Properties predicted by machine learning

We ran ML-r²SCAN+rVV10 on Si0.81B0.17H0.02 glass (mass density 2.412 g cm⁻³) (remark: a learned potential made the glass) and found that its E is 128 GPa.
We ran ML-r²SCAN+rVV10 on Sn0.78Si0.13W0.09O2.09 glass (remark: a learned potential made the glass) and found that its E is 105 GPa.
We ran ML-r²SCAN+rVV10 on HfO2-Al2O3-SrO glass (24.1 mol% SrO and 20.5 mol% Al2O3, balance HfO2) (remark: a learned potential made the glass) and found that its E is 115 GPa.
We ran ML-r²SCAN+rVV10 on amorphous Si65Mg27Al8 oxide (remark: a learned potential made the glass) and found that its E is 82 GPa.
We ran ML-r²SCAN+rVV10 on Si0.38Ba0.35B0.27OxNy glass (N/(N+O) = 0.28) (remark: a learned potential made the glass) and found that its E is 54 GPa.
When non-crystalline Fe75Si6Ta8W11 is calculated with ML-r2SCAN meta-GGA (remark: a learned potential made the glass; the modulus is about 15% above a fully relaxed glass's), the E is 158 GPa.
When Al9As82Ga9 glass is calculated with ML-r²SCAN+rVV10 (remark: a learned potential made the glass), the E is 41.5 GPa.
When amorphous Al72Ca14Si14 oxide is calculated with ML-r²SCAN+rVV10 (remark: a learned potential made the glass), the E is 118 GPa.